Surrogate-model predictions

lead fluoride (111) (fluorite type)/scandium(0001) interface by ML-estimated r²SCAN+rVV10 (remark: this method failed a lab check: a work of adhesion's change between two substrates) → ideal work of separation 3.16 J m⁻²
tetragonal Mo5Ge3(110) grown on orthorhombic InSbS3(001) by ML-estimated r²SCAN+rVV10 (remark: this method failed a lab check: work of separation) → ideal work of separation 1.98 J m⁻²
orthorhombic silver copper sulfide (100) grown on indium monoselenide (0001) (P-6m2) by ML-estimated r²SCAN+rVV10 → ideal work of separation 0.24 J m⁻²
Pm-3m NbRh3(100) on Fm-3m Ir(100) by ML-estimated r²SCAN+rVV10 → ideal work of separation 7.36 J m⁻²
δ-NbN(100) grown on cubic MgSe2(100) by ML-estimated r²SCAN+rVV10 (remark: this method failed a lab check: work of separation) → ideal work of separation 1.01 J m⁻²
Fe(110) on Sr-ended SrSnO3(010) (orthorhombic perovskite structure) by ML-estimated r²SCAN+rVV10 (remark: this method failed a lab check: a work of adhesion's change between two substrates) → ideal work of separation 1.34 J m⁻²
orthorhombic Ag3Sn(100) grown on 2H-AgAlO2(11-20) by ML-estimated r²SCAN+rVV10 (remark: this method failed a lab check: work of separation) → ideal work of separation 1.04 J m⁻²
L12 NbIr3(111) grown on cubic magnesium stannide (111) by ML-estimated r²SCAN+rVV10 (remark: this method failed a lab check: work of separation) → ideal work of separation 2.43 J m⁻²
tetragonal tetrapalladium sulfide (001) grown on CsCl-type HoHg(100) by ML-estimated r²SCAN+rVV10 → ideal work of separation 4.44 J m⁻²
Fm-3m Ir2P(110) on P4/nmm ZrS(001) by ML-estimated r²SCAN+rVV10 → ideal work of separation 1.77 J m⁻²
bcc sodium(100) grown on cubic praseodymium hexaboride (111) by ML-estimated r²SCAN+rVV10 → ideal work of separation 0.84 J m⁻²
cubic germanium telluride (100) grown on brownmillerite barium indate (100) by ML-estimated r²SCAN+rVV10 → ideal work of separation 1.57 J m⁻²
P63mc MoN(10-10) on Pm-3m Ti3AlC(100) by ML-estimated r²SCAN+rVV10 → ideal work of separation 4.42 J m⁻²
hexagonal SrPd5(11-21) grown on fcc rhodium(111) by ML-estimated r²SCAN+rVV10 → ideal work of separation 3.37 J m⁻²
P21/c Pd7Se2(10-1) on P213 PdGa(100) by ML-estimated r²SCAN+rVV10 → ideal work of separation 2.77 J m⁻²
cubic Sc3InN(110) grown on cubic PdCu3(100) by ML-estimated r²SCAN+rVV10 → ideal work of separation 2.82 J m⁻²
tetragonal silver gallium sulfide (101) grown on cubic lead sulfide (100) by ML-estimated r²SCAN+rVV10 → ideal work of separation 0.47 J m⁻²
rhombohedral RbErS2(0001) grown on orthorhombic gold(III) oxide (010) by ML-estimated r²SCAN+rVV10 → ideal work of separation 0.72 J m⁻²
fcc gold(111) grown on cubic Pd13Te3(111) by ML-estimated r²SCAN+rVV10 → ideal work of separation 2.64 J m⁻²
Pm-3m Ti3AlN(100) on Pm-3m ScAl3(111) by ML-estimated r²SCAN+rVV10 → ideal work of separation 2.5 J m⁻²
P-6m2 ZrTe(10-10) on P21/c Ca3WO6(010) by ML-estimated r²SCAN+rVV10 (remark: this method failed a lab check: work of separation) → ideal work of separation 0.34 J m⁻²
CsCl-type NdHg(110) grown on orthorhombic iron monoboride (001) by ML-estimated r²SCAN+rVV10 → ideal work of separation 2.65 J m⁻²
bcc niobium(110) grown on α-Nd2S3(101) by ML-estimated r²SCAN+rVV10 (remark: this method failed a lab check: work of separation) → ideal work of separation 1.82 J m⁻²
cubic TaIr3(100) grown on cubic germanium(110) by ML-estimated r²SCAN+rVV10 (remark: this method failed a lab check: work of separation) → ideal work of separation 4.2 J m⁻²